Estimates, from a fitted model

Each compound, then its ML-estimated formation enthalpy [eV/atom]
Zr2Y2O7, -3.84
EuAg3Cl6, -1.33
TaGe, -0.33
Rb2IrBr6, -1.15
Al4SiO4, -2.48
Co0.99Os0.01As2.92, -0.26
Sm2Lu3AlO9, -3.80
ZnSc2O4, -3.33
K3Cr3Sb7, -0.27
V4Si5, -0.46
Zn8Co, -0.11
Cu0.25Zn0.75PO5.5H4 (P-1), -1.60
Cu2MgTe3, -0.41
BiLaS3, -1.38
NiMn7O8, -1.91
NiC3BrF4, -1.12